Properties predicted by machine learning (not simulated directly):

Formula, Theory, Remark, Work of separation [J/m²]
Ta2Te3(20-1) grown on Zn2SnO4(010) [spinel (110)], ML-r2SCAN+rVV10, this method failed a lab check, 0.54
Al(100) grown on Ta3AlC2(0001), ML-r2SCAN+rVV10, this method failed a lab check, 4.27
Au(111) grown on BaCu2Se2(001), ML-r2SCAN+rVV10, this method failed a lab check, 1.51
VNi3(101) grown on AlInN2(100) [wurtzite (11-20)], ML-r2SCAN+rVV10, this method failed a lab check, 3.56
Ca3Ti2O7(110) grown on TiB2(10-11), ML-r2SCAN+rVV10, this method failed a lab check, 1.80
KPrO2(10-14) grown on LiNbO3(11-20), ML-r2SCAN+rVV10, this method failed a lab check, 1.03
RbSmO2(0001) grown on B6P(10-11), ML-r2SCAN+rVV10, this method failed a lab check, 0.46
"Au(110) grown on Rb2Se(110), fit 2", ML-r2SCAN+rVV10, this method failed a lab check, 0.99
Mg3Sb2(0001) grown on KMgH3(110), ML-r2SCAN+rVV10, this method failed a lab check, 0.85
SrF2(111) grown on Ag(111), ML-r2SCAN+rVV10, this method failed a lab check, 0.56
ThN(100) grown on BeS(100), ML-r2SCAN+rVV10, this method failed a lab check, 1.73
Pnma PtSi(100) on I41/amd WB(112), ML-r2SCAN+rVV10, this method failed a lab check, 3.28